Surrogate-model predictions

formula, method, remark, work of separation [J m-2]
cubic TmTl(110)/hexagonal MoC(11-20) stack, estimated r2SCAN+rVV10, -, 3.3
hexagonal Zn(0001)/orthorhombic RbO(011) stack, estimated r2SCAN+rVV10, this method failed a lab check: work of separation, 0.4
CuAu(101) on IrO2(101) (rutile structure), estimated r2SCAN+rVV10, "this method has passed no lab check, and failed one on pairs that react", 1.8
Pm-3m LuPd(100) on P63/mmc Ti3Al(0001), estimated r2SCAN+rVV10, -, 3.5
Fd-3m LuIr2(100) on Imm2 Cu2GeTe3(101), estimated r2SCAN+rVV10, -, 2.9
orthorhombic BaAg2(112)/cubic Cu(111) stack, estimated r2SCAN+rVV10, -, 2
tetragonal MoSi2(110)/hexagonal Pr(0001) stack, estimated r2SCAN+rVV10, -, 3
trigonal Ni2In3(01-11)/hexagonal V2AlC(0001) stack, estimated r2SCAN+rVV10, -, 3.2
cubic Co(110)/TiSi2(111) [Fddd] stack, estimated r2SCAN+rVV10, -, 3.9
cubic GaN(111)A/rhombohedral YOF(0001) stack, estimated r2SCAN+rVV10, -, 1.4
Fd-3m C(110) on Pa-3 ZnSe2(110), estimated r2SCAN+rVV10, -, 1.5
cubic Bi2Ir2O7(111)/tetragonal TiGa3(112) stack, estimated r2SCAN+rVV10, -, 2.4
rhombohedral Mo3Te4(01-12)/orthorhombic Sc2S3(001) stack, estimated r2SCAN+rVV10, this method failed a lab check: work of separation, 0.5
hexagonal AuSn(0001)/cubic TbHg(110) stack, estimated r2SCAN+rVV10, -, 2.4
R32 Ni3Se2(01-12) on C2/m Ni3Sn4(001), estimated r2SCAN+rVV10, -, 1.3
cubic SmRh(100)/monoclinic HfO2(10-1) stack, estimated r2SCAN+rVV10, this method failed a lab check: work of separation, 2.1
R-3m PtCoO2(0001) on Fddd TiGe2(001), estimated r2SCAN+rVV10, -, 5.9
cubic LaRu2(111)/cubic ZrMo2(111) stack, estimated r2SCAN+rVV10, -, 4.8
cubic ScAl3(110)/tetragonal ZrO2(100) stack, estimated r2SCAN+rVV10, this method failed a lab check: work of separation, 1.6
tetragonal MoO2(100)/monoclinic TaON(100) stack, estimated r2SCAN+rVV10, this method failed a lab check: work of separation, 3.2
CoAl(110) on Sc2Si2O7(110) (thortveitite structure), estimated r2SCAN+rVV10, this method failed a lab check: a work of adhesion's change between two substrates, 0.8
orthorhombic MoP2(010)/orthorhombic TiB(001) stack, estimated r2SCAN+rVV10, -, 2.9
cubic Cu(100)/HfO2(210) [Pca2_1] stack, estimated r2SCAN+rVV10, this method failed a lab check: work of separation, 1.2
P4/mbm V3B2(201) on I4/mcm W2B(001), estimated r2SCAN+rVV10, -, 5.9
P63mc AlN(10-10) on P63/mmc BaNiO3(10-10), estimated r2SCAN+rVV10, -, 0.9
cubic ScS(100)/orthorhombic BaI2(100) stack, estimated r2SCAN+rVV10, this method failed a lab check: work of separation, 0.4
Y(0001) coating on V-terminated VB2(0001), estimated r2SCAN+rVV10, "this method has passed no lab check, and failed one on pairs that react", 3.3
P4/nmm InBi(001) on Fd-3m YNi2(100), estimated r2SCAN+rVV10, -, 2.2
I41/a SrWO4(101) on P63mc ZnO(10-10), estimated r2SCAN+rVV10, -, 0.9
cubic LuMg(110)/cubic YNiSb(110) stack, estimated r2SCAN+rVV10, this method failed a lab check: work of separation, 2.3
cubic LaPd3(111)/cubic PbS(100) stack, estimated r2SCAN+rVV10, this method failed a lab check: work of separation, 1.4
F-43m ZnS(110) on Pmc21 AlGaN2(100) [wurtzite (11-20)], estimated r2SCAN+rVV10, -, 0.9